{"formula": "Sr2Zn3CuAl4", "sg": "P-4m2", "xc": "ML-r²SCAN", "plasma energy ħω_p [eV]": 5.59}
{"formula": "RhZnO3", "sg": "Pm-3m", "xc": "ML-r2SCAN+U", "plasma energy ħω_p [eV]": 2.72}